compound  method  remark  mass density [g cm⁻³]
amorphous Sb-Ge-Se-S (26 at.% Ge, 26 at.% Se and 17 at.% S, balance Sb)  ML-r2SCAN+rVV10  a learned potential made the glass  4.86
amorphous Te-Sb-Ge (37 at.% Sb and 20 at.% Ge, balance Te)  ML-r2SCAN+rVV10  a learned potential made the glass  5.81
amorphous Se-As-Sb-Si (23 at.% As, 22 at.% Sb and 20 at.% Si, balance Se)  ML-r2SCAN+rVV10  a learned potential made the glass  4.36
amorphous B-N (24 at.% N, balance B)  ML-r2SCAN  a learned potential made the glass  4.02
amorphous Te-As-Ge-Se (17 at.% As, 14 at.% Ge and 10 at.% Se, balance Te)  ML-r2SCAN+rVV10  a learned potential made the glass  5.24
amorphous Si$_{32.9}$Al$_{6.5}$Zr$_{1.2}$O$_{22.6}$N$_{36.9}$  ML-r2SCAN+rVV10  a learned potential made the glass  3.00
amorphous As53Al25In22 oxide  ML-r2SCAN+rVV10  a learned potential made the glass  4.56
amorphous Zn47In35Cu18 oxide  ML-r2SCAN+rVV10  a learned potential made the glass  6.14
amorphous aluminum zinc oxide (Al$_{0.52}$Zn$_{0.48}$O$_{1.26}$)  ML-r2SCAN+rVV10  a learned potential made the glass  4.09
amorphous Mg$_{23}$Nb$_{19.6}$O$_{28.7}$N$_{28.7}$  ML-r2SCAN+rVV10  a learned potential made the glass  4.38
amorphous Al43Se21Si20Ca16 oxide  ML-r2SCAN+rVV10  a learned potential made the glass  3.21
amorphous indium aluminum zinc oxide (In$_{0.4}$Al$_{0.3}$Zn$_{0.3}$O$_{1.35}$)  ML-r2SCAN+rVV10  a learned potential made the glass  5.45
amorphous tin zinc gallium oxide (Sn$_{0.58}$Zn$_{0.26}$Ga$_{0.16}$O$_{1.66}$)  ML-r2SCAN+rVV10  a learned potential made the glass  6.24
amorphous P$_{32.2}$O$_{42.7}$N$_{25.1}$  ML-r2SCAN+rVV10  a learned potential made the glass  2.74
amorphous Cr oxynitride with 42% N  ML-r2SCAN+rVV10  a learned potential made the glass  4.54
amorphous Al$_{27.9}$B$_{15}$O$_{42.9}$N$_{14.3}$  ML-r2SCAN+rVV10  a learned potential made the glass  2.78